Surrogate-model predictions

With ML-estimated r2SCAN+rVV10, we obtain for Pm-3m TmAu(110) on Pm-3m CoAl(110) a work of separation of 3 J m-2.
With ML-estimated r2SCAN+rVV10, we obtain for P4/mmm CoPt(100) on Cmce KO(111) (remark: this method failed a lab check: work of separation) a work of separation of 0.7 J m-2.
With ML-estimated r2SCAN+rVV10, we obtain for Pnma Sr3SiO(010) on Fm-3m Ar(100) a work of separation of 0.1 J m-2.
With ML-estimated r2SCAN+rVV10, we obtain for W(110) in contact with MgTiO3(10−14) (remark: this method failed a lab check: a work of adhesion's change between two substrates) a work of separation of 1.6 J m-2.
With ML-estimated r2SCAN+rVV10, we obtain for YH2(111)/Zr2Ni(110) a work of separation of 2 J m-2.
With ML-estimated r2SCAN+rVV10, we obtain for Pt2Te3(0001)/Mo3Ge(100) a work of separation of 2.2 J m-2.
With ML-estimated r2SCAN+rVV10, we obtain for ZrW2(111)/YCo5(11-21) a work of separation of 4.8 J m-2.
Calculations on Fm-3m ZrN(100) on P6/mmm FeSn(10-10) with ML-estimated r2SCAN+rVV10 yield a work of separation of 1.7 J m-2.
With ML-estimated r2SCAN+rVV10, we obtain for LaPb3(111)/Ti2GaC(0001) a work of separation of 2.8 J m-2.
With ML-estimated r2SCAN+rVV10, we obtain for TiAl(101) in contact with ZnWO4(010) (remark: this method failed a lab check: a work of adhesion's change between two substrates) a work of separation of 2 J m-2.
Calculations on Fm-3m Rh(111) on Fm-3m LaP(100) with ML-estimated r2SCAN+rVV10 (remark: this method failed a lab check: work of separation) yield a work of separation of 2.8 J m-2.
Calculations on LaMg3(100)/LaBi(100) with ML-estimated r2SCAN+rVV10 yield a work of separation of 1.2 J m-2.